Estimates, from a fitted model

Columns: ML-estimated lattice constant c [Å]; ML-estimated highest phonon frequency [cm⁻¹]; ML-estimated heat conductivity [W/m·K]; ML-estimated θ_D [K]
Ru2K4OF10 (I4/mmm, #139) 9.84 740 1.17 270
Nb2BaS2 (I4/mmm, #139) 14.95 350 10.3 290
PbCs2Br2Cl2O6 (I41/amd, #141) 13.61 870 0.56 140
Sr6K2Nb2P2O17 (P-3m1) 8.85 1000 1.34 380
Co4La3Ge (I4/mcm, #140) 9.76 260 3.28 210
Ni3Si7Tm (R-3c, #167) 15.53 430 19.2 510
TbHg3P3 (P63/mmc) 16.90 330 1.87 200
YAu0.6Al1.4Si2 (I4/mmm, #139) 16.71 410 23.2 360
Sn6NbZr6 (P6/mmm, #191) 7.29 260 6.8 320
Ni4GaSc5 (P42/m, #84) 7.50 270 20.3 330
Co2.33Ni0.67Sn2S2 (R-3m, #166) 14.19 380 2.05 340
EuAgS2 (R-3m, #166) 13.44 250 1.26 220
Fe7Pt3Yb (R-3c, #167) 8.33 290 14.0 280
Cu4CoFeO7 (P63/mmc) 11.29 660 4.22 390
MgCsSb (P63/mmc, #194) 8.89 260 2.19 180
GdH6Au3C6N6S3 (P63/mcm, #193) 8.94 3000 2.02 180
La0.25Gd0.75 (R-3m, #166) 13.92 120 6.7 160
TbCsSe2 (R-3m, #166) 25.23 180 1.63 200
V7.6Zr0.4Ge (I4/mmm, #139) 7.13 340 8.7 460
PbHgS4C4N4 (I-4, #82) 7.83 2200 1.20 160
disilicon trioxide (R-3, #148) 16.95 1100 15.3 490
Cu2Ca4SrN4 (P4/ncc, #130) 10.06 660 2.80 380
ZnH7Ge3NO6 (P63, #173) 7.91 2600 1.13 310
Ta2Sr5Cl2O9 (P63/mmc, #194) 12.78 820 2.01 320